Machine-learning estimates, not calculations

When the Sr-on-Ga substitution with F at an interstitial site as its nearest neighbour in β-Ga2O3 is calculated with estimated HSE06, the binding energy of the pair in charge state +1 is 1.19 eV. We ran ML-predicted HSE06 on substitutional Al on the Si sublattice next to an extra, interstitial F atom in 4H-SiC and found that its binding energy (positive if they attract) (Fermi level at the conduction band's bottom) is -0.27 eV. We ran ML-HSE06 on the first-neighbour pair formed by K occupying one Y site and the O-on-Y substitution in bixbyite Y2O3 and found that its binding energy for K_Y(0) + O_Y(+2) → K_Y–O_Y(+2) is 1.5 eV. We ran estimated HSE06 on the F_O substitutional defect and the Si_Sn substitutional defect side by side in alpha-SnO (P4/nmm) and found that its binding energy (positive if they attract) (between neutral defects) is 0.08 eV. When Y on the Ga site next to a Ga_i interstitial in wurtzite GaN (P63mc) is calculated with estimated HSE06, the neutral complex dissociation energy is 0.36 eV. When a complex of C occupying one Zn site and one Na atom in place of a host Zn atom at nearest-neighbour separation in B4 ZnO is calculated with ML-predicted HSE06, the stabilization energy of the pair in C_Zn(+2) + Na_Zn(-1) → C_Zn–Na_Zn(+1) is 1.41 eV. When a nearest-neighbor pair of W at an Al site and Cu at an Al site in alpha-Al2O3 (R-3c) is calculated with ML-estimated HSE06, the binding energy (positive if they attract) (between neutral defects) is 5.35 eV. When a complex of Zn at a site normally held by Mg and one P atom in place of a host O atom at nearest-neighbour separation in MgO (Fm-3m) is calculated with estimated HSE06, the binding energy (positive if they attract) (P_O(-1) + Zn_Mg(0) → P_O–Zn_Mg(-1)) is 0.87 eV. When substitutional B on the Si sublattice next to Nb on the Si site in β-Si3N4 is calculated with ML-predicted HSE06, the binding energy (positive if they attract) (between neutral defects) is 3.28 eV. We ran estimated HSE06 on Sc on Hf's site next to Sn on Hf's site in HfO2 (Pca21) and found that its energy lowering upon pairing, Sc_Hf(+1) + Sn_Hf(0) → Sc_Hf–Sn_Hf(+1) is 0.12 eV. We ran estimated HSE06 on the Au_Ge-Mn_i complex in diamond-cubic Ge (Fd-3m) and found that its complex binding energy for total charge 0 is 1.44 eV. When F replacing an O atom paired with a Co atom at an interstitial site in monoclinic ZrO2 is calculated with estimated HSE06, the neutral-state association energy is 0.66 eV. When the 1NN complex of the Cu interstitial with the Si-on-Al substitution in zinc-blende AlAs is calculated with ML-HSE06, the binding energy (attraction positive) for Si_Al(+1) + Cu_i(-1) → Si_Al–Cu_i(0) is 0.8 eV. We ran estimated HSE06 on a Be_Ga substitution beside an As_Ga substitution in zinc-blende GaAs and found that its charge-conserving binding energy for As_Ga(+1) + Be_Ga(-1) → As_Ga–Be_Ga(0) is 0.3 eV. We ran estimated HSE06 on substitutional Au on the Si sublattice paired with a Co interstitial in silicon and found that its binding energy (Fermi level at the valence band's top) is 0.46 eV. We ran ML-HSE06 on a Zr atom occupying an In site beside Si on the Ga site in InGaZnO4 (P2/m) (an ordered alloy) and found that its binding energy, neutral complex from neutral partners is -0.16 eV. When the P_Si-Zr_Si pair in sinoite (Si2N2O) is calculated with ML-predicted HSE06, the energy gain upon P_Si(-1) + Zr_Si(0) → P_Si–Zr_Si(-1) is 1.06 eV. We ran estimated HSE06 on a vacant In site next to a Cl atom at an interstitial site in c-In2O3 and found that its charge-neutral pair binding energy is 2.35 eV. When the Hf_Mo-Nb_Mo pair in molybdenite (MoS2) (P63/mmc) is calculated with ML-estimated HSE06, the binding energy of the complex formed via Hf_Mo(0) + Nb_Mo(-1) → Hf_Mo–Nb_Mo(-1) is -0.04 eV. We ran ML-HSE06 on a nearest-neighbor pair of substitutional scandium on the silicon sublattice and oxygen replacing a silicon atom in SiGe, ordered as zinc blende (the real alloy is random) and found that its binding energy of the pair in charge state +1 is 1.03 eV. When a single As atom replacing Zn adjacent to one Y atom in place of a host Zn atom in zinc-blende ZnTe is calculated with ML-estimated HSE06, the neutral-state association energy is 1.7 eV. When Mg on C's site next to interstitial Ni in C (Fd-3m) is calculated with surrogate HSE06, the pair binding energy at total charge -2 is 1.58 eV. When the nearest-neighbour configuration of Zr on the W sublattice and a single Ta atom replacing W in 2H-WS2 is calculated with ML-HSE06, the fixed-charge binding energy for Ta_W(-1) + Zr_W(-2) → Ta_W–Zr_W(-3) is -1.12 eV. We ran ML-predicted HSE06 on Ca on the Al site next to a W atom occupying an Al site in wurtzite AlN (P63mc) and found that its binding energy (positive if they attract) (between neutral defects) is 3.59 eV.